Sc impurity in Mo at T = 600 K by ML-r2SCAN => free energy of segregation to grain boundaries -0.52 eV
PdSiSe (Pca21) by ML-r2SCAN+rVV10 => bulk modulus 124 GPa